Estimates from a network trained on simulations for known or invented materials (not calculations).

AuPd2Cu2K2 (space group I4/mmm), migration of the K vacancy, path: the easiest by ML-r²SCAN on a learned potential's paths => migration energy 0.44 eV
ZnTiSc2O (space group P4/mmm) by ML-r2SCAN meta-GGA => formation energy -1.40 eV/atom
C20H13BrO5 (space group P-1) by ML-r2SCAN meta-GGA (remark: without LO-TO splitting) => highest Γ-point phonon frequency 3105 1/cm
Hg2PdAs2O7 (space group C2/c) by ML-HSE06 hybrid DFT => predicted E_gap 2.64 eV
amorphous Hf69Lu20Al11 oxynitride with 50% N by ML-r2SCAN meta-GGA (remark: a learned potential made the glass) => low-frequency dielectric constant 21.8
TlGa13Te20 (space group P63) by ML-r²SCAN+rVV10 => hole effective mass mh* 1.29 m₀
cubic Cs2TeCl6(100) deposited on Ag2SrSnSe4(001) (I222) by ML-r²SCAN+rVV10 (remark: this method failed a lab check) => ideal work of separation (W_sep) 0.18 J m-2
amorphous Si/La-doped ZrO2 (13 cation % Si and 3 cation % La) by ML-r2SCAN meta-GGA (remark: a learned potential made the glass) => low-frequency dielectric constant 20.9
phosphorene monolayer/Pd(100) by ML-r²SCAN+rVV10 with HSE06 band edges (remark: this method failed a lab check) => Schottky barrier height for electrons 0.48 eV
Ta2Ni2O7 (space group Fd-3m), interstitial H atom by an ML model of the study of a defect (r²SCAN, against HSE06's band edges) (remark: further charges may be stable) => ΔHf of the defect at EF = E_VBM + Eg/2 in its most favorable growth limit 0.42 eV
Mn2La6C (space group P21/c) by ML-r2SCAN meta-GGA => plasma frequency ωp 1.39 eV
SrAsBS4 (space group C2/m), S vacancy, in the growth that favours it most by ML-r²SCAN with HSE06 band edges (remark: further charges may be stable) => E_form (EF at midgap) 1.66 eV
MgCa4S5 (space group R3m), (11-20) facet by ML-r2SCAN meta-GGA => ionization energy 5.04 eV
In31NbP32 (space group P-43m), migration of the Nb interstitial, ion charge: 3, path: the easiest by ML-HSE06 on a learned potential's paths => migration energy 1.74 eV
Sn5Rb6C6I8F14 (space group Ima2) by ML-HSE06 hybrid DFT => electronic dielectric constant 3.40
crystalline MoTaN2 on amorphous HfSiO4 by ML-r2SCAN meta-GGA (remark: a learned potential made the glass) => unrelaxed W_sep 0.91 J m-2